Approximate values from a learned model for possibly hypothetical materials:

Sc2Cu5Ag5 (Pmmm, no. 47) by ML-r²SCAN => largest principal value of ω_p 5.91 eV
Sr2Ni3AuBi4 (P-4m2, no. 115) by ML-r2SCAN+rVV10 => largest principal value of ω_p 4.05 eV
HfMn4VGa3 (C2/m, no. 12) by ML-r²SCAN => largest principal value of ω_p 2.89 eV
Nb2RhNi3 (Cmmm, no. 65) by ML-r²SCAN => largest principal value of ω_p 4.35 eV
Hf4Y3V (Pmm2) by ML-r²SCAN => largest principal value of ω_p 2.53 eV
Ca4Zn2Au18Br3 (P4/m, no. 83) by ML-r²SCAN => largest principal value of ω_p 4.34 eV
ordered Rh2Al0.5Ga2.5 (P4/mmm, no. 123) by ML-r²SCAN => largest principal value of ω_p 4.71 eV
La3GaPd (C2/m, no. 12) by ML-r²SCAN => largest principal value of ω_p 2.43 eV
Sr5Sb2As (C2/c, no. 15) by ML-r2SCAN+rVV10 => largest principal value of ω_p 0.39 eV
Sb4P3Se (Pm) by ML-r2SCAN+rVV10 => largest principal value of ω_p 5.28 eV
IrGaB (P21/m) by ML-r²SCAN => largest principal value of ω_p 5.40 eV
Rh8SnP2 (Immm) by ML-r²SCAN => largest principal value of ω_p 3.64 eV
Rh4AgIn3 (Pc) by ML-r²SCAN => largest principal value of ω_p 4.65 eV
Ca3Ag7Si4 (C2/m) by ML-r²SCAN => largest principal value of ω_p 4.34 eV
ZrNi2P2 (P-3m1, no. 164) by ML-r²SCAN => largest principal value of ω_p 4.62 eV
Ba3In2P3 (P6_3/mcm, no. 193) by ML-r²SCAN => largest principal value of ω_p 2.18 eV
Ba8Ni5 (Amm2, no. 38) by ML-r²SCAN => largest principal value of ω_p 1.74 eV
Cs2AgF4 (I4/mmm, no. 139) by ML-r²SCAN => largest principal value of ω_p 2.06 eV
Cu9Ga2Sn (P4/mmm, no. 123) by ML-r²SCAN => largest principal value of ω_p 8.02 eV
Ga3Ni8PAu12 (Pmm2, no. 25) by ML-r²SCAN => largest principal value of ω_p 4.72 eV
FePdAs (P2_1/m, no. 11) by ML-r²SCAN => largest principal value of ω_p 3.30 eV
MnCoB2 (Pmc2_1, no. 26) by ML-r²SCAN => largest principal value of ω_p 3.11 eV
La2CuLi3 (C2, no. 5) by ML-r²SCAN => largest principal value of ω_p 2.29 eV
BaSc2Ga4 (Immm, no. 71) by ML-r²SCAN => largest principal value of ω_p 3.54 eV
Sc2Ir5GeC2 (P4/mbm, no. 127) by ML-r²SCAN => largest principal value of ω_p 5.30 eV
CaAsAl6 (P4/mmm, no. 123) by ML-r²SCAN => largest principal value of ω_p 6.25 eV
Y15Ti4Mn6Ga20 (Cmmm) by ML-r²SCAN => largest principal value of ω_p 2.29 eV
Sr4Rh3Mn (Pm, no. 6) by ML-r²SCAN => largest principal value of ω_p 2.44 eV
Sc3MgF3 (R-3, no. 148) by ML-r2SCAN+rVV10 => largest principal value of ω_p 1.70 eV
Sc2Cu5Pt5 (Imm2) by ML-r²SCAN => largest principal value of ω_p 4.10 eV
Cr3FeSb4 (Pm, no. 6) by ML-r²SCAN => largest principal value of ω_p 2.97 eV
Li12Ca3LuGe6B4 (Pm) by ML-r²SCAN => largest principal value of ω_p 3.74 eV